These calculated values have been blurred a little, so none is exact

monoclinic HfO2, C on O's site next to interstitial Li | approximate HSE06 (remark: at or just beyond a band edge in HSE06) | ε(-1/-3) above the valence band maximum 5.91 eV
4H-SiC, complex of substitutional C on the Si sublattice and S on the C site | approximate HSE06 (remark: C_Si–S_C can rearrange into a lower defect) | +1/0 thermodynamic level (from VBM) 2.56 eV